* Ba5InN4F2 (space group Amm2): ML-DFT-r2SCAN elastic constant (C11) 83 GPa
* Rb2Li14Pb3O14 (space group Immm): ML-DFT-r2SCAN elastic constant (C11) 148 GPa
* As₁₀H₈ThN₁₄ (space group P1̄): ML-r2SCAN+rVV10 elastic constant (C11) 52 GPa
* B₁₀H₈ClZrN₃O₂ (space group P1̄): ML-r2SCAN+rVV10 elastic constant (C11) 53 GPa